Please note that all values here are machine-learned estimates of the indicated method's results, not actual calculations or measurements. Some random noise has been added.

Question: For Na at an interstitial site at an interface site in the Zr2Si/SiGe(110) stack (remark: an idealized interface), what is the segregation energy per atom (most stable interface position minus a position inside the semiconductor) in ML-predicted r2SCAN? Answer: about -0.6 eV.
Question: For the In(101)-on-Al2O3(0001) (corundum structure) interface carrying 8.9 S atoms per square nanometre (remark: not checked against measurements), what is the work of adhesion (energy per area to part the interface into relaxed surfaces, leaving the impurity where the energy is lower) in ML-predicted r2SCAN? Answer: about 0.6 J/m².
With the ML-predicted r2SCAN functional, the bulk-to-interface segregation energy for a single Te atom replacing Si in the interfacial region of V3Ge/Si(110) (remark: an idealized interface) works out to -1.8 eV.
The interface segregation energy (lowest-energy interface site minus semiconductor bulk site) that ML-predicted r2SCAN assigns to In at a site normally held by Si at an interface site in the Ti2Cu3/Si(110) stack (remark: an idealized interface) is -1.26 eV.
The table lists the ML-predicted r2SCAN relaxed work of separation for the Co(0001)/HfO2(111) (baddeleyite structure) interface with 3/4 ML of F (remark: not checked against measurements) as 0.40 J/m2.
Method: ML-predicted r2SCAN; property: solute segregation energy (energy with the dopant at its preferred interface site less that with it in the semiconductor); structure: Sb on a host lattice site at the interface between TaB2 and Si(110) (remark: an idealized interface); value: -1.19 eV.
The ML-predicted r2SCAN data give the relaxed separation work (lower of the values for leaving the impurity on the film or on the substrate) for the TiN(001)-on-rock salt-type TaN(001) interface carrying Cl at a coverage of 0.39 ML (remark: not checked against measurements) as 0.7 J/m².
Density functional theory with ML-predicted HSE06 puts the pair binding energy for a pair of adjacent defects in rutile TiO2 comprising Ni occupying one Ti site and an extra Ta atom between lattice sites (remark: all defects neutral) at 4.8 eV.
According to ML-predicted HSE06, the full dissociation energy (cost of separating the cluster into a vacancy and individual dopants, all neutral) for a vacancy whose nearest neighbours include one Mg and two C in Ge (Fd-3m) equals about 2.20 eV.
Within ML-predicted HSE06, the binding energy of the added interstitial for the complex formed when an extra C atom between lattice sites joins a single Sb4V defect in germanium (remark: all defects neutral) comes to about 0.9 eV.
ML-predicted r2SCAN work of separation for the interface between Sn(100) and zircon-type ZrSiO4(100) containing H at 7.6 atoms per nm² (remark: not checked against measurements): 0.3 J/m2.
For the Te-on-Si substitution sitting between the Ca film and the Si(001) surface (remark: an idealized interface), we find the ML-predicted r2SCAN segregation energy (negative when the best interface site is more stable than a site inside the semiconductor) to be about -4.2 eV.
At the ML-predicted HSE06 level, the association energy (energy released on pairing, with all species neutral) for the nearest-neighbour pair of substitutional Nb on the B site and an extra C atom between lattice sites in zinc-blende BAs is 2.2 eV.
Using ML-predicted HSE06, we find that the binding energy for an extra W atom between lattice sites immediately neighbouring one Nb atom in place of a host Al atom in Al2O3 (R-3c) (remark: all defects neutral) is 2.8 eV.
